Values estimated by a neural network for possibly hypothetical materials

Calculations on W15Mo16Pd (F-43m) with ML-r2SCAN meta-GGA yield a lightness in the CIE L*a*b* color space of 80.7.
With ML-r2SCAN meta-GGA, we obtain for Mg4Pt7P6 (Im-3m) a lightness in the CIE L*a*b* color space of 75.1.
Calculations on PdSe2 (P6_3/mmc) with ML-r2SCAN+rVV10 yield a lightness in the CIE L*a*b* color space of 83.3.
Calculations on Ca8FeBiAu (Cmce) with ML-r2SCAN meta-GGA yield a lightness in the CIE L*a*b* color space of 78.1.
With ML-r2SCAN meta-GGA, we obtain for Ga6Te4Ru15Pt20 (C2/m) a lightness in the CIE L*a*b* color space of 83.4.
Calculations on PaSc4In15 (P4/mmm) with ML-r2SCAN meta-GGA yield a lightness in the CIE L*a*b* color space of 86.1.
With ML-r2SCAN meta-GGA, we obtain for LaNiGe3 (I4mm) a lightness in the CIE L*a*b* color space of 81.0.
Calculations on Nb3Cu4Ge4 (Immm) with ML-r2SCAN meta-GGA yield a lightness in the CIE L*a*b* color space of 76.6.